Learned estimates of DFT results for possibly hypothetical materials (not first-principles results).

ML-r2SCAN+rVV10 run on Rb9Cu9Sb6As3Ru [C2/c], (130) surface finished: surface energy γ = 0.42 J/m2
ML-r2SCAN+rVV10 with HSE06 band edges run on Pm-3m NiAl(111) on P-3c1 Mg4Nb2O9(0001) (remark: this method failed a lab check) finished: Schottky barrier height for electrons = 0.70 eV
ML-r2SCAN run on LaSb2AsS [Cmcm], (112) surface finished: electron work function = 4.08 eV
an ML model of the study of adsorption in HSE06 (starting from r2SCAN's structures) run on (010)-oriented CGeHf2O9Sr surface [#52] finished: ΔE_ads(OH) at the HSE06 level = 1.81 eV
ML-HSE06 run on AgAlCr4S8 [F-43m] finished: predicted energy band gap = 2.14 eV
ML-r2SCAN+U run on Ac2ErLaO9Y2 [#63] finished: hole effective mass = 2.22 m_e
ML-r2SCAN run on Ag7Au2 [P-62m] finished: predicted energy band gap = 0.00 eV
ML-r2SCAN+D3 run on a-S-Te-Ge-Si-Ga (30 at.% Te, 20 at.% Ge, 11 at.% Si and 6 at.% Ga, balance S) (remark: a learned potential made the glass) finished: predicted bandgap without tail states = 1.41 eV